RbGaS2 (C2/c) by ML-r2SCAN meta-GGA → shear modulus 10.8 GPa
Y2Pb2O7 (Fd-3m, cubic), Y vacancy diffusion, ion charge: 3, path: the easiest by ML-HSE06 on a learned potential's paths → migration barrier 2.49 eV
Cr3Si/AlGaAs2(001) contact by ML-r2SCAN meta-GGA → interface energy 2.13 J/m²
La16Cu6Ge11Rh3 (Pm) by ML-r2SCAN meta-GGA → estimated band gap 0.00 eV